Q: What does ML-LDA give for Gd₉Lu₅Ca₁₂O₄₂ (No. 12)?
A: The predicted lowest direct bandgap is 2.49 eV.

Task: estimate the ML-HSE06 result for AcLiSe₂ (No. 166).
Answer: predicted lowest direct bandgap 3.27 eV

Q: What does ML-HSE06 give for C13H12FNO (P21)?
A: The predicted lowest direct bandgap is 4.47 eV.

Q: What does ML-HSE06 give for Ag2BiInS4 (Pmn21)?
A: The predicted lowest direct bandgap is 2.06 eV.

Q: What does ML-HSE06 give for Sc₂SrSi₃O₁₀ (No. 11)?
A: The predicted lowest direct bandgap is 6.99 eV.

Task: estimate the ML-r2SCAN+rVV10 result for CsAsH (No. 1).
Answer: predicted lowest direct bandgap 1.60 eV

Q: What does ML-r2SCAN give for LaZn₂PN₄ (No. 82)?
A: The predicted lowest direct bandgap is 2.94 eV.

Task: estimate the ML-HSE06 result for ZnKO (No. 71).
Answer: predicted lowest direct bandgap 2.20 eV

Q: What does ML-r2SCAN give for Ta₂Ag₅F₁₂ (No. 12)?
A: The predicted lowest direct bandgap is 0.63 eV.

Q: What does ML-r2SCAN+U give for ordered Hf₀.₂₅Ti₀.₇₅O₂ (No. 115)?
A: The predicted lowest direct bandgap is 3.06 eV.

Task: estimate the ML-HSE06 result for Ca₆InCrB₆O₁₈ (No. 148).
Answer: predicted lowest direct bandgap 5.34 eV

Q: What does ML-HSE06 give for ZnCu₂GeTeO₃ (No. 7)?
A: The predicted lowest direct bandgap is 1.37 eV.

Q: What does ML-r2SCAN give for PrTb₄AcO₁₀ (No. 157) (remark: 4f levels left out)?
A: The predicted lowest direct bandgap is 4.09 eV.

Task: estimate the ML-r2SCAN+rVV10 result for UScH₃Br₇ (No. 84).
Answer: predicted lowest direct bandgap 1.16 eV

Task: estimate the ML-r2SCAN+U result for V₂La₄O₁₁ (No. 2).
Answer: predicted lowest direct bandgap 3.28 eV

Task: estimate the ML-r2SCAN+U result for NVWO₆ (No. 15).
Answer: predicted lowest direct bandgap 1.14 eV

Task: estimate the ML-HSE06 result for Mg2H2Se (P-3m1).
Answer: predicted lowest direct bandgap 4.17 eV

Q: What does ML-HSE06 give for C₁₁H₁₂ClNO₄S (No. 2)?
A: The predicted lowest direct bandgap is 4.38 eV.

Task: estimate the ML-r2SCAN result for Bi₇Si₈BO₂₈ (No. 12).
Answer: predicted lowest direct bandgap 3.41 eV

Q: What does ML-MS2 give for Pd₂Zr₆Mg₅Ca₇O₂₈ (No. 5)?
A: The predicted lowest direct bandgap is 1.96 eV.

Q: What does ML-HSE06 give for CsRb3PoTe (P1)?
A: The predicted lowest direct bandgap is 2.27 eV.

Q: What does ML-r2SCAN+rVV10 give for Pu₂H₂IBr₃ (No. 156)?
A: The predicted lowest direct bandgap is 0.69 eV.

Q: What does ML-r2SCAN+U give for SrYO3 (C2/m)?
A: The predicted lowest direct bandgap is 3.92 eV.

Q: What does ML-HSE06 give for Cu₂Mg₂Ba₃Sb₄ (No. 164)?
A: The predicted lowest direct bandgap is 1.20 eV.

Task: estimate the ML-HSE06 result for La2BeO4 (P21/c).
Answer: predicted lowest direct bandgap 5.69 eV

Task: estimate the ML-r2SCAN+rVV10 result for CAs₂O₇ (No. 15).
Answer: predicted lowest direct bandgap 3.87 eV

Task: estimate the ML-r2SCAN result for Ga₂MgC₂ (No. 164).
Answer: predicted lowest direct bandgap 2.12 eV

Q: What does ML-r2SCAN give for ZrSr₂O₄ (No. 138)?
A: The predicted lowest direct bandgap is 4.26 eV.

Q: What does ML-HSE06 give for HgMoS₄C₄N₄ (No. 82)?
A: The predicted lowest direct bandgap is 2.32 eV.

Q: What does ML-HSE06 give for TiB₄O₈ (No. 62)?
A: The predicted lowest direct bandgap is 4.21 eV.

Q: What does ML-HSE06 give for BaO₃ (No. 4)?
A: The predicted lowest direct bandgap is 4.13 eV.

Q: What does ML-r2SCAN+U give for PtSnNd₂O₆ (No. 14) (remark: 4f levels left out)?
A: The predicted lowest direct bandgap is 2.23 eV.